# Learned estimates of DFT results for materials that may not exist (not first-principles results)

P63/mmc C(0001) on P63mc CdSe(0001)A by ML-r2SCAN+rVV10 with HSE06 band edges (remark: this method failed a lab check) -> n-type SBH 0.2 eV